Formula & Space group & Case & Method & Remark & (0/−1) charge transition level above the VBM [eV] \\
\hline
ordered Mg0.5Zn0.5SnAs2 & I-4 & V_As & ML-DD-RSH-CAM & further charges may be stable & 0.71 \\
ordered Mg0.125Cd0.875O & P3m1 & Pr_Mg & ML-DD-RSH-CAM & further charges may be stable; 4f levels left out & 3.00 \\
SrTaF7 & Pa-3 & W_Ta & ML-r2SCAN with HSE06 band edges & further charges may be stable & 6.26 \\
KCa4(BO3)3 & Ama2 & N_O & ML-DD-RSH-CAM & further charges may be stable & 4.05 \\
Mg2O5 & P21 & Mg vacancy & ML-HSE06 & further charges may be stable & 1.27 \\
LaCuOSe & P4/nmm & Zr_La & ML-HSE06 & further charges may be stable & 1.91 \\
MgGaF5 & C2221 & Se on F's site & ML-r2SCAN with HSE06 band edges & further charges may be stable & 5.39 \\
BeGa2SiN4 & Pc & Ga_N & ML-r2SCAN with HSE06 band edges & further charges may be stable & 3.55 \\
ScTaO4 & Pnc2 & interstitial H & ML-DD-RSH-CAM & further charges may be stable & 5.81 \\
As2O5 & P41212 & Pd_As & ML-r2SCAN with HSE06 band edges & further charges may be stable & 2.49 \\
HgCdSeTe & R3m & Ta on Hg's site & ML-r2SCAN+rVV10 with HSE06 band edges & further charges may be stable & 0.75 \\
maricite-type AgMgVO4 & - & Mg_V & ML-r2SCAN with HSE06 band edges & further charges may be stable & 1.38 \\
Sr6TiO8 & Fm-3m & N_O & ML-r2SCAN with HSE06 band edges & further charges may be stable & 2.06 \\
LaSbS4 & I41/acd & Mg_La & ML-r2SCAN+rVV10 with HSE06 band edges & further charges may be stable & 0.76 \\
SiPS & P21/c & V_S & ML-DD-RSH-CAM & further charges may be stable & 2.61 \\
ordered CdSn0.5Ge0.5P2 & I-4 & Al_Ge & ML-r2SCAN with HSE06 band edges & further charges may be stable & 0.02 \\
GdGaSeO2 & P-3m1 & Se_i & ML-r2SCAN with HSE06 band edges & further charges may be stable & 1.76 \\
MgCuAl2Te4 & I-4 & V_Te & ML-r2SCAN+rVV10 with HSE06 band edges & further charges may be stable & 1.25 \\
LaNbO4 & I41/a & W_Nb & ML-r2SCAN with HSE06 band edges & further charges may be stable & 5.40 \\
ordered In0.2Al0.8Sb & Imm2 & Mg_Al & ML-r2SCAN+rVV10 with HSE06 band edges & further charges may be stable & 0.02 \\
MgCO3 & R-3c & Li on Mg's site & ML-DD-RSH-CAM & further charges may be stable & 2.68 \\
hexagonal perovskite Ba5Ta4O15 & - & N_O & ML-HSE06 & further charges may be stable & 1.56 \\
SrAl2O(BO3)2 & R32 & O_i & ML-r2SCAN with HSE06 band edges & further charges may be stable & 3.00 \\
ZnBeTe2 & I-42d & Li_Zn & ML-r2SCAN+rVV10 with HSE06 band edges & further charges may be stable & 0.06 \\